Surrogate-model predictions

Formula; Space group; Case; Method; Remark; Result
alpha-quartz SiO2; P3221; Cd on Si's site next to Cd on Si's site; estimated HSE; shallow levels aren't counted; ε(-2/-1) − Ev 3.01 eV
h-boron nitride; -; Fe_{i}–Mg_{B} complex; ML-predicted HSE; -; E_bind (Fermi energy at mid-gap, > 0 is attractive) 2.22 eV